Machine-learning estimates, not calculations

| Compound | System | Theory | Remark | Result |
|---|---|---|---|---|
| 4H-SiC | Na substituting for Si paired with Sc substituting for Si | ML-HSE06 | shallow levels aren't counted | transition level above valence band (-1/-2) 1.18 eV |
| diamond | F interstitial adjacent to an extra H atom between lattice sites | estimated HSE06 | shallow levels aren't counted | (-1/-2) level measured from the valence band maximum 5.04 eV |
| β-Si3N4 | Fe-on-Si substitution in the first coordination shell of the C-on-Si substitution | estimated HSE06 | shallow levels aren't counted | transition level above valence band (0/-1) 1.39 eV |
| litharge-type SnO | sodium substituting for tin next to phosphorus substituting for oxygen | ML-HSE06 | shallow levels aren't counted | +1/0 ionization level above the VBM 0.3 eV |